Predictions of a model fitted to DFT:

With ML-r2SCAN, we obtain for Hf7MgO6N6 in Pa-3 (at 300 K) an isotopically pure lattice thermal conductivity of 7.6 W m⁻¹ K⁻¹.
Calculations on a Mn5Si3 contact to Ga2AsSb(110) with ML-r²SCAN with HSE06 band edges (remark: this method failed a lab check) yield an n-type Schottky barrier height of 0.03 eV.
Calculations on a (101)-oriented surface of AlMnSm in Pnma with ML-r2SCAN yield a hydrogen adsorption energy calculated with the r²SCAN functional of -0.91 eV.
Calculations on a-B2O3-SiO2 (molar ratio 65.3:34.7) with ML-r²SCAN+rVV10 (remark: a learned potential made the glass) yield a Young's modulus E of 31.5 GPa.
Calculations on Tl(0001) on LiYF4(101) (scheelite structure) with ML-r²SCAN+rVV10 with HSE06 band edges yield an n-type Schottky barrier height of 3.47 eV.
Calculations on CdSc2As4 in P-4m2 with ML-r²SCAN+rVV10 yield a plasma energy ħω_p of 4.91 eV.
With ML-HSE06, we obtain for Tl2Co(TeO4)2·6H2O in P21/c an estimated E_gap of 3.83 eV.
Calculations on Mg on S's site in MgS in P63mc (in the growth that favours it most) with ML-r²SCAN+rVV10 with HSE06 band edges (remark: further charges may be stable) yield a formation energy for EF in the middle of the band gap of 2.28 eV.
With ML-r2SCAN, we obtain for a (100)-oriented surface of Sc16Zn3P2Ru in P-1 a surface energy σ of 1.36 J m-2.
With ML-HSE06 on a learned potential's paths, we obtain for Li diffusing interstitially in Cd3Li4K2Si3S12 in P21/c (ion charge: 1, path: the easiest) an E_mig of 0.41 eV.
Calculations on the cubic perovskite KMgH3(110)/tetragonal CuGaS2(110) interface with ML-r²SCAN+rVV10 with HSE06 band edges yield a VBM of the film relative to the substrate of -1.67 eV.
Calculations on RbC3O3N3H3Cl in P63/mmc with ML-r2SCAN yield an electron effective mass of 3.0 m0.